Approximate values: calculated results with some random noise added.

With the approximate r²SCAN functional, the migration barrier (within the (0 0 1) plane) for palladium diffusing interstitially in wurtzite ZnO (+1 charge state, unpaired electrons: 1) works out to 1.03 eV.
The approximate r²SCAN result for the segregation energy at the deepest site of Mg solute in Pt at 500 K is about -0.35 eV.
The binding energy (positive if they attract) (Si_Hf(-2) + H_i(-1) → Si_Hf–H_i(-3)) obtained with approximate PBE0 for Si on Hf's site next to interstitial H in HfSiO4 (I41/amd) (remark: some electrons of Si_Hf–H_i(-3) may be the host's own) is -0.2 eV.
In the approximate r²SCAN description of tin sitting on gallium or indium sites where the In0.5Ga0.5P layer meets the underlying GaAs(001) (1.56×10¹⁴ cm⁻²), the energy relative to the main interface site (in place of Ga, in the interior of In0.5Ga0.5P) is about 0.1 eV.
